Estimated by a model fitted to DFT

ML-predicted r2SCAN+rVV10 predicts that hexagonal C(0001) on top of monoclinic Ni3Sn4(001) has a work of separation of 0.4 J/m².
ML-predicted r2SCAN+rVV10 predicts that Fm-3m Cs2PbCl6(100) on R-3 BaSnF6(10-10) has a work of separation of 0.3 J/m².
ML-predicted r2SCAN+rVV10 predicts that monoclinic BaBiO3(10-1) on top of cubic InAs(110) has a work of separation of 1.4 J/m².
ML-predicted r2SCAN+rVV10 gives Pnma SnS(100) on Cmcm La3TaO7(110) a work of separation of 0.8 J/m².
ML-predicted r2SCAN+rVV10 gives hexagonal ZrB2(0001) on top of CsCl-type YbIn(111) a work of separation of 3.6 J/m².
ML-predicted r2SCAN+rVV10 gives fcc Ag(111) on top of orthorhombic Pd3S(001) a work of separation of 2.1 J/m².
ML-predicted r2SCAN+rVV10 gives orthorhombic PdGe(111) on top of trigonal Sm2O2S(0001) (remark: this method failed a lab check: work of separation) a work of separation of 1.1 J/m².
ML-predicted r2SCAN+rVV10 predicts that cubic LaSn3(110) on top of tetragonal Zr3Te(110) has a work of separation of 3 J/m².
ML-predicted r2SCAN+rVV10 predicts that cubic PtAl(110) on top of fcc Th(100) has a work of separation of 3.6 J/m².
ML-predicted r2SCAN+rVV10 predicts that P4/mmm CoPt(001) on Ibam Na3AgO2(001) (remark: this method failed a lab check: work of separation) has a work of separation of 0.7 J/m².
ML-predicted r2SCAN+rVV10 predicts that cubic AuZn(110) on top of rhombohedral TlBiTe2(0001) (remark: this method failed a lab check: work of separation) has a work of separation of 0.6 J/m².
ML-predicted r2SCAN+rVV10 gives rhombohedral Ti5Al2C3(0001) on top of cubic ScAs(100) a work of separation of 3.1 J/m².
ML-predicted r2SCAN+rVV10 predicts that cubic LaZn(110) on top of tetragonal ZrS(001) has a work of separation of 1.3 J/m².
ML-predicted r2SCAN+rVV10 predicts that Cmc21 WP2(021) on Fm-3m Mg2Si(111) (remark: this method failed a lab check: work of separation) has a work of separation of 1.2 J/m².
ML-predicted r2SCAN+rVV10 gives Pd(111) on NiSi2(110) (fluorite structure) (remark: this method has passed no lab check, and failed one on pairs that react) a work of separation of 4.1 J/m².
ML-predicted r2SCAN+rVV10 predicts that orthorhombic PtSi(011) on top of antifluorite Na2O(111) (remark: this method failed a lab check: work of separation) has a work of separation of 1.7 J/m².
ML-predicted r2SCAN+rVV10 gives orthorhombic AlInN2(010) [wurtzite (10-10)] on top of rhombohedral CrBr3(0001) a work of separation of 0.4 J/m².
ML-predicted r2SCAN+rVV10 predicts that Ti-terminated CaTiO3(010) with a Mo(110) overlayer (remark: this method failed a lab check: a work of adhesion's change between two substrates) has a work of separation of 2 J/m².
ML-predicted r2SCAN+rVV10 gives fcc Ni(100) on top of orthorhombic AgCu2PS4(010) (remark: this method failed a lab check: work of separation) a work of separation of 2.4 J/m².
ML-predicted r2SCAN+rVV10 gives P-3m1 BaMg2Sb2(0001) on P-421m BaTe3(101) a work of separation of 0.6 J/m².
ML-predicted r2SCAN+rVV10 gives orthorhombic IrGe(101) on top of hexagonal InN(10-10) (remark: this method failed a lab check: work of separation) a work of separation of 2.1 J/m².
ML-predicted r2SCAN+rVV10 gives Immm V3B4(110) on Fd-3m Pd13Te3(100) a work of separation of 3.7 J/m².
ML-predicted r2SCAN+rVV10 gives cubic YIr2(110) on top of orthorhombic Ag2BaSnSe4(001) (remark: this method failed a lab check: work of separation) a work of separation of 2.1 J/m².
ML-predicted r2SCAN+rVV10 predicts that hexagonal Ru(10-10) on top of orthorhombic perovskite NaMgF3(010) (remark: this method failed a lab check: work of separation) has a work of separation of 0.7 J/m².